Machine-learning estimates, not calculations

Q: What does estimated r2SCAN+rVV10 give for the Fd-3m Bi2Ru2O7(111)/Fm-3m Co2FeAl(111) interface?
A: The work of separation per unit area is 2.58 J/m2.

Q: What does estimated r2SCAN+rVV10 give for Cmcm NbB(010) on P63mc CdSe(10-10) (remark: this method failed a lab check: work of separation)?
A: The work of separation per unit area is 2.02 J/m2.

Task: estimate the estimated r2SCAN+rVV10 result for the P6/mmm TaB2(10-11)/Cmcm FeAl6(100) interface.
Answer: work of separation per unit area 2.44 J/m2

Q: What does estimated r2SCAN+rVV10 give for Y(0001) in contact with Si-terminated La2SiO5(010) (remark: this method failed a lab check: a work of adhesion's change between two substrates)?
A: The interface separation energy is 1.36 J/m2.

Q: What does estimated r2SCAN+rVV10 give for Fm-3m Pd(111) on Pm-3m TmAu(110)?
A: The work of separation per unit area is 3.95 J/m2.

Task: estimate the estimated r2SCAN+rVV10 result for the C2/m TaSb2(001)/P63mc AlN(11-20) interface (remark: this method failed a lab check: work of separation).
Answer: work of separation per unit area 1.86 J/m2

Q: What does estimated r2SCAN+rVV10 give for the I41/amd Mo2N(100)/P-3m1 Ta2C(01-11) interface?
A: The work of separation per unit area is 4.32 J/m2.

Q: What does estimated r2SCAN+rVV10 give for the Pm-3m CoAl(110)/Pnnm Pd2B(110) interface?
A: The work of separation per unit area is 3.04 J/m2.

Task: estimate the estimated r2SCAN+rVV10 result for Y(0001) on Nb2C(0001) (anti-CdI2 structure) (remark: this method has passed no lab check, and failed one on pairs that react).
Answer: interface separation energy 3.43 J/m2

Q: What does estimated r2SCAN+rVV10 give for the Fm-3m Na2S(110)/Cmc21 Ag2GeS3(100) interface?
A: The work of separation per unit area is 0.46 J/m2.

Task: estimate the estimated r2SCAN+rVV10 result for P-6m2 MoP(0001) on Pm-3n V3Si(111).
Answer: work of separation per unit area 5.5 J/m2

Q: What does estimated r2SCAN+rVV10 give for Fm-3m GeTe(110) on Fm-3m SnF3(111)?
A: The work of separation per unit area is 0.22 J/m2.

Q: What does estimated r2SCAN+rVV10 give for the C2/m TaAs2(20-1)/Cmcm ZrGe2(010) interface?
A: The work of separation per unit area is 2.4 J/m2.

Task: estimate the estimated r2SCAN+rVV10 result for the P4/mmm Ba2Nb5O9(001)/Pm-3m KZnF3(110) interface (remark: this method failed a lab check: work of separation).
Answer: work of separation per unit area 1.03 J/m2

Q: What does estimated r2SCAN+rVV10 give for the Pm-3m TiRe(111)/P4/mbm Hf3Si2(111) interface?
A: The work of separation per unit area is 4.73 J/m2.

Q: What does estimated r2SCAN+rVV10 give for R-3 CaSnF6(01-12) on P-4m2 InGaAs2(100) [zincblende (110)]?
A: The work of separation per unit area is 0.52 J/m2.